Learned estimates of DFT results for materials that may not exist (not simulated directly)

At the ML-r2SCAN+D3 level, a-As13Ge14S68Se5 (remark: a learned potential made the glass) shows a ΔE_form of -0.11 eV/atom.